Estimates, from a fitted model

Each compound, then its ML-estimated Debye temperature θ_D [kelvin]
orthorhombic ordered Cs₀.₅Li₀.₅Br (Cmcm, no. 63) is 151
SrAl₀.₉₁Ga₀.₀₉Ge is 261
BaSiP₂ is 297
Fe₆Cr₆C is 525
P-3m1 Ir0.95Au0.05Te2 is 183
LaEr0.2Zr1.8Ag0.4 is 180
NdAl₈Fe₅Ru is 466
GaNi2Se2 is 243
TiPd2Al is 256
Te₀.₉₈Ag₀.₀₂ is 150
LuGa₂.₇₆C₀.₂₄ is 286
MnCu₂P is 327
Y₃Co₀.₉Ni₀.₁ is 226
V₆As is 481
CdGeAs₁.₆P₀.₄ is 259
GeN is 433
SmLuMn₅Cu₃O₁₅ is 533
Zr₂Ni₀.₂Rh₀.₈ is 189
Tb(AlIr)2 is 252
Mn₃PbN is 297
YbCr₆Si₆ is 588
Sr₅Ga₂Sb₆ is 217
YbAlFeP₆Au₄ is 260
Na₂Zn₃SiAs₄ is 268